Estimates, from a fitted model

At ambient conditions the ML-estimated Debye temperature Θ_D of Be13 Mn1 is 868 K.
AsCr(PbO3)2, ML-estimated Debye temperature: 310 K (RT)